amorphous La37Al30Fe19Pb14 oxide / ML-r²SCAN+rVV10 (remark: a learned potential made the glass) / density 5.68 g/cm³
non-crystalline germanium-phosphorus-tellurium-sulfur (40 at.% Ge, 11 at.% P, 43 at.% Te and 6 at.% S) / ML-r²SCAN+rVV10 (remark: a learned potential made the glass) / density 5.05 g/cm³